# Surrogate-model predictions for possibly hypothetical materials

crystal; theory; remark; Ev(first layer) - Ev(second layer) [eV]
MgSe0.9375Te0.0625/Hg0.125Zn0.5Mg0.375Se on InP(001); ML-HSE06 + spin-orbit coupling; this method failed a lab check; -0.36
junction between Si₀.₈₄₃₇₅Ge₀.₀₉₃₇₅Sn₀.₀₆₂₅ and Si on GaAs(110); ML-HSE06 + spin-orbit coupling; this method failed a lab check; 0.14
junction between GeSn (Sn content 12.5%) and SiGe (Ge content 37.5%) on Si₀.₅Ge₀.₅(001); ML-HSE06 + spin-orbit coupling; this method failed a lab check; 0.86
junction between InGaAs (In content 75%) and AlAs on GaAs(110); ML-HSE06 + spin-orbit coupling; this method failed a lab check; 0.87
junction between Al₀.₅Ga₀.₅As₀.₂₅Sb₀.₇₅ and CdS on GaSb(001); ML-HSE06 + spin-orbit coupling; this method failed a lab check; 1.57
Ga0.3125Al0.6875Sb/Al0.9375Ga0.0625As0.625P0.375 on InAs(110); ML-HSE06 + spin-orbit coupling; this method failed a lab check; 0.68
Al0.375Ga0.625As/Al0.8125Ga0.1875P on Al0.5Ga0.5P(001); ML-HSE06 + spin-orbit coupling; this method failed a lab check; 1.00
junction between AlGaP (Al content 50%) and GaAsSb (Sb content 25%) on GaP(110); ML-HSE06 + spin-orbit coupling; this method failed a lab check; -1.48
junction between GaAsSb (Sb content 50%) and GaPSb (Sb content 50%) on In₀.₂₅Al₀.₇₅Sb(001); ML-HSE06 + spin-orbit coupling; this method failed a lab check; 0.04
In0.75Ga0.25As/CdS0.625Se0.375 on InP(001); ML-HSE06 + spin-orbit coupling; this method failed a lab check; 1.12
junction between InAlAs (In content 68.75%) and AlAsP (P content 93.75%) on GaAs₀.₇₅P₀.₂₅(110); ML-HSE06 + spin-orbit coupling; this method failed a lab check; 1.14
junction between AlP and InGaP (In content 25%) on Al₀.₅Ga₀.₅As(001); ML-HSE06 + spin-orbit coupling; this method failed a lab check; -0.51